* Ti₅Cu₃La₂ in Ibam, No. 72: ML-DFT-r2SCAN bulk modulus 81 GPa
* Zn₃NpP₃ in P6₃/mmc, No. 194: ML-DFT-PBEsol bulk modulus 87 GPa
* Bi₂Ga₂CdY₂Li in P4̄m2, No. 115: ML-r2SCAN+rVV10 bulk modulus 57 GPa
* Ba3CdNb2O9 in R3: ML-DFT-r2SCAN bulk modulus 118 GPa
* SnGaMn₂Pa in I4mm, No. 107: ML-DFT-r2SCAN bulk modulus 82 GPa
* Ni₂Cu₅Cr₃Ba₅Ge₈ in Amm2, No. 38: ML-DFT-r2SCAN bulk modulus 61 GPa
* GaInCoO₄ in Imma, No. 74: ML-r2SCAN+U bulk modulus 180 GPa
* Hf3Sc3Ni2N2 in Cm: ML-DFT-r2SCAN bulk modulus 143 GPa
* Zr₉Zn₉Sb₂Pd₁₃ in P4/mmm, No. 123: ML-DFT-r2SCAN bulk modulus 139 GPa
* V₄SnTe₄Se₄ in F4̄3m, No. 216: ML-DFT-r2SCAN bulk modulus 44 GPa
* HgCd2S3 in Imm2: ML-DFT-r2SCAN bulk modulus 60 GPa
* ReCa₂C₂ in Pnma, No. 62: ML-DFT-r2SCAN bulk modulus 76 GPa
* TiNiGaAlO6 in P3m1: ML-DFT-r2SCAN bulk modulus 210 GPa
* LaAg6F12 in R-3: ML-DFT-r2SCAN bulk modulus 63 GPa
* SnZrAl in I4/mmm, No. 139: ML-DFT-PBEsol bulk modulus 96 GPa
* CuC₄ONAu₇Br in I4̄, No. 82: ML-r2SCAN+rVV10 bulk modulus 73 GPa